1. KTaO$_{3}$/Ba$_{0.5}$Sr$_{0.5}$HfO$_{3}$ heterostructure, pseudomorphic on NaSbO$_{3}$(001): an ML model of a dielectric-dependent hybrid + spin-orbit coupling (remark: this method failed a lab check) conduction band offset of Ba$_{0.5}$Sr$_{0.5}$HfO$_{3}$ with respect to KTaO$_{3}$ 2.03 eV
2. Ir$_{3}$Zr on Al$_{2}$O$_{3}$: ML-r2SCAN (remark: a learned potential made the glass; this method failed a lab check) effective workfunction Φ$_{eff}$ 4.44 eV
3. BiSiTe$_{3}$ in R$\bar{3}$, substitutional N impurity at the Te site: ML-HSE06 (remark: further charges may be stable) (0/-) thermodynamic transition level above the valence band edge 0.00 eV
4. KCuH3 in Pnma: ML-r2SCAN+U predicted band-gap energy 1.82 eV